## a-Ti₀.₄₂La₀.₄₂Hf₀.₁₆Ox
ML-r²SCAN+rVV10 results
remark: a learned potential made the glass
formation energy: -3.63 eV/atom

## a-Mg–C–H (8 at.% Mg, 67 at.% C and 25 at.% H, density 2.226 g/cm³)
ML-r²SCAN+rVV10 results
remark: a learned potential made the glass
formation energy: 0.25 eV/atom

## Ti–Y amorphous alloy (64 at.% Ti and 36 at.% Y)
ML-r2SCAN results
remark: a learned potential made the glass
formation energy: 0.21 eV/atom

## a-AlTiOx (Al:Ti = 81:19)
ML-r²SCAN+rVV10 results
remark: a learned potential made the glass
formation energy: -3.25 eV/atom

## a-Al-Mg-Ta-O-N (cation ratio Al:Mg:Ta = 61:22:17, N/(N+O) = 0.08)
ML-r²SCAN+rVV10 results
remark: a learned potential made the glass
formation energy: -2.98 eV/atom

## amorphous Al41Zr38Ca21 oxynitride with 32% N
ML-r²SCAN+rVV10 results
remark: a learned potential made the glass
formation energy: -2.75 eV/atom

## amorphous Hf89Te6Ge5 oxide
ML-r²SCAN+rVV10 results
remark: a learned potential made the glass
formation energy: -3.48 eV/atom

## amorphous W52N29Nb19 oxide
ML-r²SCAN+rVV10 results
remark: a learned potential made the glass
formation energy: -2.16 eV/atom

## amorphous Zr52Sr33La15 oxynitride with 46% N
ML-r²SCAN+rVV10 results
remark: a learned potential made the glass
formation energy: -2.55 eV/atom

## a-Zr-Y-O-N (cation ratio Zr:Y = 52:48, N/(N+O) = 0.3)
ML-r²SCAN+rVV10 results
remark: a learned potential made the glass
formation energy: -3.10 eV/atom

## a-Hf₀.₆₂Ba₀.₃₈Ox
ML-r²SCAN+rVV10 results
remark: a learned potential made the glass
formation energy: -3.57 eV/atom

## amorphous Ga64Hf23Zn13 oxide
ML-r²SCAN+rVV10 results
remark: a learned potential made the glass
formation energy: -2.41 eV/atom

## a-K–N (83 at.% K and 17 at.% N, density 3.126 g/cm³)
ML-r²SCAN+rVV10 results
remark: a learned potential made the glass
formation energy: -0.03 eV/atom

## amorphous As42Ge5Se46S7
ML-r²SCAN+rVV10 results
remark: a learned potential made the glass
formation energy: -0.05 eV/atom

## a-Ca-B-O-N (cation ratio Ca:B = 55:45, N/(N+O) = 0.5)
ML-r²SCAN+rVV10 results
remark: a learned potential made the glass
formation energy: -2.17 eV/atom

## a-Al-O-N (N/(N+O) = 0.83)
ML-r²SCAN+rVV10 results
remark: a learned potential made the glass
formation energy: -1.64 eV/atom

## amorphous gallium tin indium oxide (Ga₀.₅₆Sn₀.₂₃In₀.₂₁O₁.₆₁₅)
ML-r²SCAN+rVV10 results
remark: a learned potential made the glass
formation energy: -1.89 eV/atom

## a-AlSrOx (Al:Sr = 91:9)
ML-r²SCAN+rVV10 results
remark: a learned potential made the glass
formation energy: -3.24 eV/atom

## a-AlGaOx (Al:Ga = 72:28)
ML-r²SCAN+rVV10 results
remark: a learned potential made the glass
formation energy: -2.86 eV/atom

## Cu–Co–Zr amorphous alloy (86 at.% Cu, 9 at.% Co and 5 at.% Zr)
ML-r2SCAN results
remark: a learned potential made the glass
formation energy: 0.08 eV/atom

## amorphous As22Se43Te35
ML-r²SCAN+rVV10 results
remark: a learned potential made the glass
formation energy: 0.05 eV/atom

## Ta–Zr–In amorphous alloy (65 at.% Ta, 21 at.% Zr and 14 at.% In)
ML-r²SCAN+rVV10 results
remark: a learned potential made the glass
formation energy: 0.14 eV/atom

## a-Si-Al-O-N (cation ratio Si:Al = 84:16, N/(N+O) = 0.08)
ML-r²SCAN+rVV10 results
remark: a learned potential made the glass
formation energy: -2.80 eV/atom

## Fe–Ag–Sb amorphous alloy (59 at.% Fe, 5 at.% Ag and 36 at.% Sb)
ML-r²SCAN+rVV10 results
remark: a learned potential made the glass
formation energy: 0.19 eV/atom

## a-P-Y-La-O-N (cation ratio P:Y:La = 60:28:12, N/(N+O) = 0.5)
ML-r²SCAN+rVV10 results
remark: a learned potential made the glass
formation energy: -2.19 eV/atom

## amorphous Al95Zr5 oxynitride with 17% N
ML-r²SCAN+rVV10 results
remark: a learned potential made the glass
formation energy: -2.89 eV/atom

## a-Sn₀.₄₈Ga₀.₂₁In₀.₂₁Ca₀.₁Ox
ML-r²SCAN+rVV10 results
remark: a learned potential made the glass
formation energy: -1.92 eV/atom

## amorphous W36Ir43Si21
ML-r2SCAN results
remark: a learned potential made the glass
formation energy: -0.11 eV/atom

## a-Mo–P–N (14 at.% Mo, 73 at.% P and 13 at.% N, density 2.698 g/cm³)
ML-r²SCAN+rVV10 results
remark: a learned potential made the glass
formation energy: -0.10 eV/atom

## a-W–Ge–Sb–S (15 at.% W, 12 at.% Ge, 16 at.% Sb and 57 at.% S)
ML-r²SCAN+rVV10 results
remark: a learned potential made the glass
formation energy: -0.33 eV/atom

## a-ZrSiHfOx (Zr:Si:Hf = 55:35:10)
ML-r²SCAN+rVV10 results
remark: a learned potential made the glass
formation energy: -3.40 eV/atom

## a-Ga–Sb–Se (65 at.% Ga, 13 at.% Sb and 22 at.% Se)
ML-r²SCAN+rVV10 results
remark: a learned potential made the glass
formation energy: -0.13 eV/atom